Machine-learning estimates for known or invented materials (not calculations):

Crystal  Symmetry  Theory  Result
Ca/AlP (110) stack  -  ML-DFT (r2SCAN)  interface energy -1.82 J/m2
Ca3SnGeB2S10  R-3  ML-r2SCAN and r2SCAN+rVV10  high-frequency dielectric constant ε_∞ 5.88